Output of a DFT surrogate for materials that may not exist (not first-principles results).

Cd$_2$Ga$_3$CuTe$_4$Se$_2$ (Pbca) by ML-HSE06 hybrid DFT => estimated band gap 1.33 eV
Sb2Te3 (C2/m), (11-1) surface by ML-r2SCAN+rVV10 => ionization potential 4.94 eV
Sr$_7$CaBi$_8$I$_8$O$_{16}$ (Imm2) by ML-HSE06 hybrid DFT => electronic permittivity 5.11
YPt$_2$/SiGe(110) contact by ML-r2SCAN meta-GGA => interface energy 0.12 J/m²
BaHfFeIr (R3m) by ML-r2SCAN meta-GGA => shear modulus 22.1 GPa
Ge$_{31}$Si$_{22}$P$_{47}$ glass (at.%) by ML-r2SCAN+rVV10 (remark: a learned potential made the glass) => density 3.58 g/cm³
PtCoO$_2$(01$\bar{1}$2) (R$\bar{3}$m) grown on MoO$_2$(001) (P4$_2$/mnm) by ML-r2SCAN+rVV10 (remark: this method failed a lab check) => work of separation 2.13 J/m²
LaY$_4$Co$_2$B$_3$P$_2$(001) slab (I4/mmm) by ML-RPBE => adsorption energy of N by RPBE -0.74 eV
melt-quenched amorphous KWOx (K:W = 60:40) by ML-r2SCAN meta-GGA (remark: a learned potential made the glass) => static dielectric constant 8.3
Cs8Mg3B24H34 (Cm) by ML-r2SCAN meta-GGA => energy of formation -0.34 eV per atom
amorphous Na43Si32Pt16Cu9 oxide by ML-r2SCAN+rVV10 (remark: a learned potential made the glass) => formation energy -2.35 eV/atom
Ce2Si2As2P3Bi (Pnna), (011) surface by ML-r2SCAN meta-GGA => surface energy 0.65 J/m²
interface between crystalline PtRe and a-Al$_2$O$_3$ by ML-r2SCAN meta-GGA (remark: a learned potential made the glass) => unrelaxed work of separation 1.78 J/m²
BaMg$_2$As$_2$(10$\bar{1}$1) (P$\bar{3}$m1)/CaP(10$\bar{1}$0) (P$\bar{6}$2m) junction by ML-r2SCAN+rVV10 with HSE06 band edges => valence offset (film less substrate) -0.67 eV
Ba2Ag2Zn15 (R-3m) by ML-r2SCAN meta-GGA => energy of formation -0.14 eV per atom
interface between crystalline W$_3$Ir and a-Al$_2$O$_3$ by ML-r2SCAN meta-GGA (remark: a learned potential made the glass) => unrelaxed work of separation 2.58 J/m²
Sc$_3$AsSe$_3$ (Pm$\bar{3}$m) by ML-HSE06 hybrid DFT => estimated band gap 0.09 eV
BaO-terminated BaSnO$_3$(001)/Sb(0001) interface by ML-r2SCAN+rVV10 with HSE06 band edges => electron barrier 0.62 eV
BaLaBeO$_3$F (P$\bar{6}$m2) by ML-r2SCAN and HSE06 => static permittivity 18.9
Li2TiZnMo3O12 (P21/c) by ML-vdW-DF-cx => estimated band gap 0.11 eV
beryllium in hexagonal close-packed cobalt at 500 K by ML-r2SCAN meta-GGA => free energy of segregation to grain boundaries -0.28 eV
Zn$_{20}$Si$_{20}$AsN$_{39}$ (P1) by ML-r2SCAN+rVV10 => mean electron mass 0.39 electron masses
Pnma SrHfO3(001) on R-3m Sb2Te3(0001) by ML-r2SCAN+rVV10 with HSE06 band edges => valence offset (film less substrate) -2.40 eV
RhGa/AlGaN$_2$(10$\bar{1}$0) contact by ML-r2SCAN meta-GGA => interface energy 1.92 J/m²
HCr$_3$O$_5$ (C2/m) by ML-r2SCAN+U => estimated band gap 0.67 eV
La$_2$Cr$_5$Co$_3$Ir (P4/mmm) by ML-DFT (PBEsol) => shear modulus 46.6 GPa
CaIrO$_4$ (C2/c) by ML-r2SCAN meta-GGA => mean electron mass 3.1 electron masses
yttrium oxyselenide (Y$_2$O$_2$Se) (P$\bar{3}$m1), (01$\bar{1}$1) facet by ML-r2SCAN meta-GGA => ionization potential 4.96 eV
MnCo$_3$Ge$_2$(101) slab (Pmma) by ML-r2SCAN meta-GGA => surface energy 1.48 J/m²
interface between largely disordered Lu$_3$Zn and a-Al$_2$O$_3$, with 4.5 interfacial O atoms per nm² by ML-r2SCAN meta-GGA (remark: a learned potential made the glass; this method failed a lab check) => effective work function 3.27 eV
AcGeMoO$_6$ (P312) by ML-r2SCAN+U => mean electron mass 5.0 electron masses
Y$_2$CoIrB$_2$N$_2$(201) slab (P$\bar{4}$m2) by ML-r2SCAN meta-GGA => work function 3.30 eV